ML SnS₂ in contact with Sb(011̄2) was studied in ML-r2SCAN+rVV10, where its unrelaxed work of adhesion equals 0.3 J/m2.

ML MoSSe (S side down) in contact with Cu₃Au(111) was studied in ML-r2SCAN+rVV10, where its unrelaxed work of adhesion equals 0.8 J/m2.

monolayer PbI2 on Ir(100) was studied in ML-r2SCAN+rVV10, where its unrelaxed work of adhesion equals 1.7 J/m2.

monolayer antimonene on Zn(0001) was studied in ML-r2SCAN+rVV10, where its unrelaxed work of adhesion equals 0.5 J/m2.

Within ML-r2SCAN+rVV10, ML SnSe₂ in contact with Td-WTe₂ is found to have an unrelaxed work of adhesion of 0.3 J/m2.

Within ML-r2SCAN+rVV10, ML Bi₂Se₃ in contact with Td-WTe₂ is found to have an unrelaxed work of adhesion of 0.2 J/m2.

Within ML-r2SCAN+rVV10, monolayer ZrSe2 on RuO2(110) is found to have an unrelaxed work of adhesion of 0.3 J/m2.

ML h-BN in contact with Cd(0001) was studied in ML-r2SCAN+rVV10, where its unrelaxed work of adhesion equals 0.3 J/m2.

Within ML-r2SCAN+rVV10, monolayer BiOCl on Cd(0001) is found to have an unrelaxed work of adhesion of 0.3 J/m2.

ML ZrSe₃ in contact with Ti₂CCl₂ was studied in ML-r2SCAN+rVV10, where its unrelaxed work of adhesion equals 0.3 J/m2.

Within ML-r2SCAN+rVV10, monolayer PdS2 on Bi(0001) is found to have an unrelaxed work of adhesion of 0.4 J/m2.

Within ML-r2SCAN+rVV10, monolayer MoSe2 on Ni(111) is found to have an unrelaxed work of adhesion of 1.2 J/m2.

Within ML-r2SCAN+rVV10, monolayer WSi2N4 on Ru(0001) is found to have an unrelaxed work of adhesion of 0.5 J/m2.

ML MoSSe (Se side down) in contact with RhTe₂ was studied in ML-r2SCAN+rVV10, where its unrelaxed work of adhesion equals 0.3 J/m2.

ML WSe₂ in contact with HfTe₂ was studied in ML-r2SCAN+rVV10, where its unrelaxed work of adhesion equals 0.3 J/m2.

Within ML-r2SCAN+rVV10, ML GeSe in contact with AuIn₂(111) is found to have an unrelaxed work of adhesion of 0.6 J/m2.

Within ML-r2SCAN+rVV10, ML PtSe₂ in contact with Hf(0001) is found to have an unrelaxed work of adhesion of 3.0 J/m2.

Within ML-r2SCAN+rVV10, ML PtSe₂ in contact with CoSi₂(110) is found to have an unrelaxed work of adhesion of 1.0 J/m2.

ML BiOI in contact with As(0001) was studied in ML-r2SCAN+rVV10, where its unrelaxed work of adhesion equals 0.2 J/m2.

ML SnS in contact with TaC(100) was studied in ML-r2SCAN+rVV10, where its unrelaxed work of adhesion equals 0.8 J/m2.

ML GeSe in contact with Ir(100) was studied in ML-r2SCAN+rVV10, where its unrelaxed work of adhesion equals 3.4 J/m2.

monolayer WSi2N4 on NbC(100) was studied in ML-r2SCAN+rVV10, where its unrelaxed work of adhesion equals 0.4 J/m2.

Within ML-r2SCAN+rVV10, ML MoSi₂N₄ in contact with Ga(010) is found to have an unrelaxed work of adhesion of 0.3 J/m2.

ML MoTe₂ in contact with Hf(101̄0) was studied in ML-r2SCAN+rVV10, where its unrelaxed work of adhesion equals 1.7 J/m2.

Within ML-r2SCAN+rVV10, monolayer ZrNCl on TiTe2 is found to have an unrelaxed work of adhesion of 0.2 J/m2.

ML TiS₃ in contact with NiTe₂ was studied in ML-r2SCAN+rVV10, where its unrelaxed work of adhesion equals 0.3 J/m2.

Within ML-r2SCAN+rVV10, ML MoSe₂ in contact with RuO₂(110) is found to have an unrelaxed work of adhesion of 0.4 J/m2.

Within ML-r2SCAN+rVV10, ML BiOBr in contact with Re(0001) is found to have an unrelaxed work of adhesion of 0.6 J/m2.

Within ML-r2SCAN+rVV10, ML HfS₂ in contact with Sb(011̄2) is found to have an unrelaxed work of adhesion of 0.3 J/m2.

ML MoSSe (S side down) in contact with VS₂ was studied in ML-r2SCAN+rVV10, where its unrelaxed work of adhesion equals 0.3 J/m2.

Within ML-r2SCAN+rVV10, ML SnSe in contact with Hf(101̄0) is found to have an unrelaxed work of adhesion of 4.1 J/m2.

Within ML-r2SCAN+rVV10, ML SnSe₂ in contact with Cu(100) is found to have an unrelaxed work of adhesion of 3.1 J/m2.